Learned estimates of DFT results for real and hypothetical materials:

Cu3Sn2Sr [#189] by ML-r2SCAN → energy of cohesion 3.5 eV atom⁻¹